Estimated by a model fitted to DFT

Co$_{2}$MnGa(100) grown on LaPd$_{3}$(100) by ML-r2SCAN+rVV10 => work per unit area to separate the interface into two free surfaces 4.47 J/m²
HfTe$_{5}$(010) grown on In$_{4}$Sn$_{3}$O$_{12}$(001) by ML-r2SCAN+rVV10 (remark: this method failed a lab check: work of separation) => work per unit area to separate the interface into two free surfaces 0.32 J/m²
CoSn(0001) grown on PtIn$_{2}$(111) by ML-r2SCAN+rVV10 => work per unit area to separate the interface into two free surfaces 2.1 J/m²
Pnma NiGe(101) on Pnma Sb2Se3(101) by ML-r2SCAN+rVV10 (remark: this method failed a lab check: work of separation) => work per unit area to separate the interface into two free surfaces 1.2 J/m²
Ni$_{3}$Si(110) grown on MgPd(100) by ML-r2SCAN+rVV10 => work per unit area to separate the interface into two free surfaces 3.52 J/m²
CuPN$_{2}$(110) grown on LaCuO$_{2}$(01$\bar{1}$2) by ML-r2SCAN+rVV10 => work per unit area to separate the interface into two free surfaces 1.52 J/m²
Ni$_{2}$In$_{3}$(01$\bar{1}$1) grown on HgCdTe$_{2}$(001) [zincblende (100)] by ML-r2SCAN+rVV10 (remark: this method failed a lab check: work of separation) => work per unit area to separate the interface into two free surfaces 0.93 J/m²
Pm-3m Mg3NF3(100) on F-43m CdSe(110) by ML-r2SCAN+rVV10 => work per unit area to separate the interface into two free surfaces 0.48 J/m²